Surrogate-model predictions

According to ML-HSE06, As on In's site next to interstitial Li in InGaZnO4 in P2/m (an ordered alloy) (remark: shallow levels aren't counted) has a trap level Et − Ev (+3/+1) of 2.13 eV.
At the surrogate HSE06 level, the (Fᵢ + Cᵢ) complex in alpha-Al₂O₃ (remark: shallow levels aren't counted) shows a trap level Et − Ev (+3/+1) of 2.52 eV.
According to ML-HSE06, the (Nᵢ + Mnᵢ) complex in monoclinic ZrO₂ (remark: shallow levels aren't counted) has a trap level Et − Ev (-2/-3) of 5.01 eV.
At the surrogate HSE06 level, the (Sr_Ga + Si_In) complex in CuAu-type InGaAs₂ (an ordered alloy) shows a pairing energy for neutral pair from neutral constituents (energy cost of separating the pair) of 1.16 eV.